Output of a DFT surrogate (not calculations).

When monoclinic Tl2CdGeSe3O (Cm) is calculated with ML-DFT (r2SCAN), the mean lattice thermal conductivity with one isotope of each element at 300 K by the Boltzmann equation in r2SCAN is 0.41 W/(m K).
When the (011) surface of Sr3La2Si10Au5 (I212121) is calculated with ML-DFT (r2SCAN), the surface energy is 0.97 J/m².